Estimates, from a fitted model

For each compound: ML-estimated fundamental gap [eV]; ML-estimated melting point [K]; ML-estimated coefficient of thermal conductivity [W/(m K)]; ML-estimated formation enthalpy [eV/atom]; ML-estimated ion-clamped dielectric constant
Y4CdI6: 0.9 1236 0.63 -1.30 6.7
Sc0.98Eu0.02PO4: 7.0 1838 10.0 -3.29 3.38
KSiSe3 (Pna2_1): 2.4 834 0.92 -0.91 4.62
La12SiO20: 5.5 2296 2.11 -3.73 3.97
Y0.71La0.29Cl1.88: 1.4 1061 1.29 -2.36 5.3
Zr0.95Si0.05O2: 5.5 2553 5.4 -3.78 4.79
Bi4Ti3S2.4Se9.6: 0.39 1111 0.84 -0.77 17.7
Mn0.39Zn0.61SiN2: 3.9 1813 9.8 -1.02 4.58
Cd6GaSb5: 0.40 784 1.42 -0.10 17.7
La0.4Pr0.6TaO4: 4.3 2144 1.83 -3.49 4.60
TaTe0.96Se0.04H6Ga2Cl5 (Cmc2_1): 3.1 412 1.13 -0.70 3.39
Sc0.5Sm0.5SI: 2.6 1512 1.34 -1.97 5.1
Mn0.34Co0.66SO4: 4.0 1065 2.65 -1.64 2.90
RbNd2SiTa7O23: 4.1 1956 1.67 -3.20 4.31
LiNd(CrO4)2: 2.5 1274 2.93 -2.35 4.02
Rb0.99Cs0.01YS2: 4.0 1864 2.96 -2.16 4.41
Sr1.724H2.447F0.75Cl0.25 (P-3m1): 3.7 1196 2.38 -1.55 3.45
CsInSn2Se5.88O0.12: 1.9 968 0.54 -0.70 5.9
TlBi2ClO4: 2.1 1123 1.60 -1.19 5.7
Rb2NaCeBr6: 3.2 930 0.65 -2.11 2.63
Li0.16Cs1.84Te: 3.0 938 0.56 -1.23 3.99
EuMgSnSe4: 1.8 1219 0.99 -1.27 6.3
Cs2K3YRuBr12: 1.6 765 0.51 -1.68 3.11
In0.3Bi1.7Te3: 0.22 854 0.79 -0.21 30.1
Hf0.9Zr2.1N4: 1.5 2651 4.16 -1.78 10.7
Zn0.87Hg0.13Se: 1.8 1508 2.17 -0.76 6.5
Ca3Sb2O6: 3.5 1432 2.87 -2.54 3.65
SeO (selenium monoxide): 3.1 496 3.74 -0.55 4.50
Mn3Fe2Si9O24: 3.8 1421 2.94 -2.78 2.70
NaZn1.5Sn0.5O4: 3.0 1290 2.99 -1.61 3.21
Sn0.8Sb0.2Se (Pnma): 0.8 896 0.90 -0.38 16.4
AgGaSi0.1Ge0.9Se4 (I-42d): 2.1 988 0.67 -0.47 7.3